At the ML-r2SCAN with HSE06 band edges level, Si on Be's site in Cu2BeSiTe4 (Cc) (remark: further charges may be stable) shows a trap level E$_t$ − E$_v$ (+1/0) of 0.42 eV.
According to ML-r²SCAN, the HfO$_2$–crystalline InZrC$_2$ interface (remark: a learned potential made the glass; this method failed a lab check) has an eWF of 3.72 eV.
According to ML-GGA-PBEsol, the (111) surface of HfRuZn$_{11}$ (#12) has a work function of 4.28 eV.
According to an ML model of the study of adsorption in HSE06 (starting from r2SCAN's structures), the (100) surface of copper(II) chromate (#62) has an OH adsorption energy (HSE06) of 2.28 eV.
At the ML-r²SCAN level, Mn$_8$Cd$_2$AsP$_3$ (#164) shows a plasma frequency ω$_p$ of 2.03 eV.
At the ML-r2SCAN+rVV10 level, amorphous (SiO$_2$)$_{0.87}$(CaO)$_{0.09}$(ZrO$_2$)$_{0.04}$ (remark: a learned potential made the glass) shows a Young's modulus of 65 GPa.
At the ML-r²SCAN level, Na$_3$V$_5$O$_{14}$ (#157) shows an E$_f$ of -2.48 eV per atom.
At the ML-r2SCAN+rVV10 level, a-ZnO–In<sub>2</sub>O<sub>3</sub>–SnO<sub>2</sub> (49.7 mol% ZnO, 18.3 mol% In<sub>2</sub>O<sub>3</sub>, 32 mol% SnO<sub>2</sub>) (remark: a learned potential made the glass) shows a material density of 6.40 g/cm^3.
At the ML-r2SCAN+rVV10 level, C2/c CaAl4O7(100) on Fm-3m Li2O(111) (remark: this method failed a lab check) shows a work of separation per unit area of 1.03 J/m^2.
At the ML-r²SCAN level, the (0001) surface of CdAs (P63/mmc) shows a work function of 4.47 eV.
At the ML-optB86b-vdW level, Ti3Be3Cu3TeSe6 (I-42d) shows an E$_f$ of -0.59 eV per atom.
According to ML-r2SCAN with HSE06 band edges, Y on Ba's site in BaTeO3 (P21/m) (remark: further charges may be stable) has a trap level E$_t$ − E$_v$ (+1/0) of 3.17 eV.